AgCuHgSiS4 (Pc) was studied in ML-DFT-HSE06, where its estimated band gap equals 1.69 eV.

Within ML-r2SCAN+rVV10, Cd₂In₃Ga₃Te₁₂ (C2/c, no. 15) is found to have an effective hole mass of 1.14 m_0.

Within ML-r2SCAN+rVV10 with HSE06 band edges, Fe(110) bonded to Li-terminated LiAlO₂(101) is found to have a barrier height ΦBn of 2.19 eV.

Within ML-DFT-r2SCAN, LiNdThCoSb₄ (P4/nmm, no. 129) is found to have a ΔEf of -0.80 eV per atom.